{"formula": "Ca3Ni4Au4", "sg": "No. 217", "case": "Au–Ni exchange defect, charge: 0", "xc": "ML-r2SCAN", "total energy change on exchanging the positions of two nearby atoms [eV]": 0.33}